Calculated results with some random noise added

approximate HSE run on baddeleyite-type hafnium(IV) oxide, Nb replacing Hf finished: (0/1-) thermodynamic transition level above the valence band edge = 4.51 eV
approximate HSE run on wurtzite AlN (space group P63mc), Ca on Al's site next to Ge on Al's site finished: (0/2-) thermodynamic transition level above the valence band edge = 5.16 eV